| crystal | functional | remark | result |
|---|---|---|---|
| β-Al₀.₅In₀.₅GaO₃/β-AlGaO₃ heterojunction on a (−201) β-Al₂S₃ substrate | an ML model of a dielectric-dependent hybrid + spin-orbit coupling | this method failed a lab check | conduction-band edge of β-AlGaO₃ above that of β-Al₀.₅In₀.₅GaO₃ 1.0 eV |
| Ba₀.₅Sr₀.₅Zr₀.₇₅Hf₀.₂₅O₃/Sr₀.₅Ca₀.₅Zr₀.₇₅Ti₀.₂₅O₃ heterojunction on a (001) Ba₀.₅Sr₀.₅Zr₀.₇₅Hf₀.₂₅O₃ substrate | an ML model of a dielectric-dependent hybrid + spin-orbit coupling | this method failed a lab check | conduction-band edge of Sr₀.₅Ca₀.₅Zr₀.₇₅Ti₀.₂₅O₃ above that of Ba₀.₅Sr₀.₅Zr₀.₇₅Hf₀.₂₅O₃ -0.8 eV |
| β-Al₁.₅Ga₀.₅O₃/β-Al₀.₅In₀.₅GaO₃ heterojunction on a (−201) β-Al₁.₂₅Ga₀.₇₅O₃ substrate | an ML model of a dielectric-dependent hybrid + spin-orbit coupling | this method failed a lab check | conduction-band edge of β-Al₀.₅In₀.₅GaO₃ above that of β-Al₁.₅Ga₀.₅O₃ -1.3 eV |
| β-Al₀.₅Ga₁.₅O₃/β-Al₀.₅In₀.₅GaO₃ heterojunction on a (010) β-Al₀.₂₅Ga₁.₇₅O₃ substrate | an ML model of a dielectric-dependent hybrid + spin-orbit coupling | this method failed a lab check | conduction-band edge of β-Al₀.₅In₀.₅GaO₃ above that of β-Al₀.₅Ga₁.₅O₃ -0.6 eV |
| LaScO3/BaTi0.25Ge0.75O3 on AgTa0.25Nb0.75O3(001) | an ML model of a dielectric-dependent hybrid + spin-orbit coupling | this method failed a lab check | conduction-band edge of BaTi₀.₂₅Ge₀.₇₅O₃ above that of LaScO₃ -2.9 eV |
| YGa₀.₂₅Lu₀.₇₅O₃/NaTa₀.₂₅Nb₀.₇₅O₃ heterojunction on a (001) LaAl₀.₇₅Lu₀.₂₅O₃ substrate | an ML model of a dielectric-dependent hybrid + spin-orbit coupling | this method failed a lab check | conduction-band edge of NaTa₀.₂₅Nb₀.₇₅O₃ above that of YGa₀.₂₅Lu₀.₇₅O₃ -2.9 eV |
| KNbO₃/PbTiO₃ heterojunction on a (001) Sr₀.₅Ca₀.₅Hf₀.₂₅Sn₀.₇₅O₃ substrate | an ML model of a dielectric-dependent hybrid + spin-orbit coupling | this method failed a lab check | conduction-band edge of PbTiO₃ above that of KNbO₃ 0.5 eV |
| NaSbO3/La0.5Y0.5ScO3 on CaZrO3(001) | an ML model of a dielectric-dependent hybrid + spin-orbit coupling | this method failed a lab check | conduction-band edge of La₀.₅Y₀.₅ScO₃ above that of NaSbO₃ 3.9 eV |
| SrZr0.75Hf0.25O3/KTa0.5Nb0.5O3 on BaZrO3(001) | an ML model of a dielectric-dependent hybrid + spin-orbit coupling | this method failed a lab check | conduction-band edge of KTa₀.₅Nb₀.₅O₃ above that of SrZr₀.₇₅Hf₀.₂₅O₃ -2.3 eV |
| β-In₀.₂₅Ga₁.₇₅O₃/β-AlGaO₃ heterojunction on a (−201) β-Al₁.₅Ga₀.₅O₃ substrate | an ML model of a dielectric-dependent hybrid + spin-orbit coupling | this method failed a lab check | conduction-band edge of β-AlGaO₃ above that of β-In₀.₂₅Ga₁.₇₅O₃ 1.1 eV |
| β-Al₀.₂₅Ga₁.₇₅O₃/β-Al₀.₇₅In₀.₅Ga₀.₇₅O₃ heterojunction on a (−201) β-AlGaO₃ substrate | an ML model of a dielectric-dependent hybrid + spin-orbit coupling | this method failed a lab check | conduction-band edge of β-Al₀.₇₅In₀.₅Ga₀.₇₅O₃ above that of β-Al₀.₂₅Ga₁.₇₅O₃ -0.1 eV |
| SrZr₀.₇₅Sn₀.₂₅O₃/Sr₀.₅Pb₀.₅HfO₃ heterojunction on a (001) BaSnO₃ substrate | an ML model of a dielectric-dependent hybrid + spin-orbit coupling | this method failed a lab check | conduction-band edge of Sr₀.₅Pb₀.₅HfO₃ above that of SrZr₀.₇₅Sn₀.₂₅O₃ -0.6 eV |
| Sr₀.₅Pb₀.₅ZrO₃/PbHfO₃ heterojunction on a (001) SrZr₀.₇₅Ti₀.₂₅O₃ substrate | an ML model of a dielectric-dependent hybrid + spin-orbit coupling | this method failed a lab check | conduction-band edge of PbHfO₃ above that of Sr₀.₅Pb₀.₅ZrO₃ -1.0 eV |
| BaTiO₃/PbHf₀.₂₅Ge₀.₇₅O₃ heterojunction on a (001) LSAT substrate | an ML model of a dielectric-dependent hybrid + spin-orbit coupling | this method failed a lab check | conduction-band edge of PbHf₀.₂₅Ge₀.₇₅O₃ above that of BaTiO₃ 0.4 eV |
| BaSn0.5Ti0.5O3/LaGaO3 on LaScO3(001) | an ML model of a dielectric-dependent hybrid + spin-orbit coupling | this method failed a lab check | conduction-band edge of LaGaO₃ above that of BaSn₀.₅Ti₀.₅O₃ 0.7 eV |
| NaNbO₃/LaYO₃ heterojunction on a (001) SrZrO₃ substrate | an ML model of a dielectric-dependent hybrid + spin-orbit coupling | this method failed a lab check | conduction-band edge of LaYO₃ above that of NaNbO₃ 3.6 eV |